Note: every value here is a machine-learned estimate of the named method's result; none was calculated or measured. Some random noise has been added.

Evaluating the interfacial work of separation (both surfaces relaxed, impurity retained by the one that binds it more strongly) for Ba(110) bonded to Ni2Si(210) (Co2Si structure) with C at a coverage of 1.00 ML in between (remark: this method has passed no lab check, and failed one on pairs that react) with ML-predicted r2SCAN+rVV10 gives 2.0 J/m2.
We report the ML-predicted r2SCAN+rVV10 interfacial work of separation for Au(001)/spinel-type MgGa2O4(001) with an amount of B equivalent to 1.00 ML between film and substrate (remark: this method failed a lab check: a work of adhesion's change between two substrates) as 1.1 J/m².
The ML-predicted r2SCAN work of separation after relaxation for sinoite-type Si2N2O(010) covered first with H at 1/2 monolayer coverage and then with Cu(001) (remark: not checked against measurements) is 1.07 J/m².
For reference, the ML-predicted r2SCAN+rVV10 separation energy per unit area (after relaxation, impurity kept on the side that minimizes the energy) for the NiAl(110)/antifluorite-type Li2O(110) junction incorporating 0.50 ML of N (remark: this method failed a lab check: a work of adhesion's change between two substrates) is 2.0 J/m2.
Density functional theory with ML-predicted r2SCAN puts the relaxed interfacial work of separation for a film of Ag(111) on VN(001) (rock salt structure) with 2.4e14 atoms/cm² of C at the interface (remark: not checked against measurements) at 0.9 J/m2.
Entry for an interface holding 8.0e14 atoms/cm² of O between Al(001) and β-gallia-type Ga2O3(010) (remark: not checked against measurements): ML-predicted r2SCAN relaxed separation work (lower of the values for leaving the impurity on the film or on the substrate) = 2.0 J/m2.
In this work, the relaxed interfacial work of separation for a layer of TiAl(101) on a substrate of BeAl2O4(101) (olivine structure) with 4.4e14 C atoms per square centimetre sandwiched between them (remark: not checked against measurements) at the ML-predicted r2SCAN level is about 1.63 J/m2.
Note on the In(101)-on-tungsten carbide-type TaN(10-10) interface carrying an amount of N equivalent to 0.83 ML (remark: this method has passed no lab check, and failed one on pairs that react): relaxed film-substrate work of separation with ML-predicted r2SCAN+rVV10 is 1.2 J/m2.
Method: ML-predicted r2SCAN+rVV10; property: work of separation (relaxed separated slabs minus the joined interface, per unit area, with the impurity on its preferred side); structure: Pd-ended delafossite-type PdCoO2(0001) coated with Ni(001), with 1.0e15 S atoms per square centimetre at the boundary (remark: this method has passed no lab check, and failed one on pairs that react); value: about 3.1 J/m2.
When the CuPd(110)/IrO2(100) (rutile structure) stack with Zr at an areal density of 7.1 nm^-2 between the layers (remark: this method has passed no lab check, and failed one on pairs that react) is treated with ML-predicted r2SCAN+rVV10, the relaxed work of separation (impurity left on the energetically preferred surface) is 1.86 J/m2.
